AgAsBa [No. 194] (evaluated at temperature T = 300 K) was studied in ML-r2SCAN+rVV10, where its frequency below which heat is carried (90%) equals 97 cm-1.
Cl6CuRbSc [No. 5] (evaluated at temperature T = 300 K) was studied in ML-r2SCAN+rVV10, where its frequency below which heat is carried (90%) equals 110 cm-1.
Within ML-r2SCAN, lanthanum oxyselenide [No. 164] (evaluated at temperature T = 300 K) is found to have a frequency below which heat is carried (90%) of 127 cm-1.
CuMgV2O7 [C2] (at 300 K) was studied in ML-r2SCAN, where its frequency below which heat is carried (90%) equals 327 cm-1.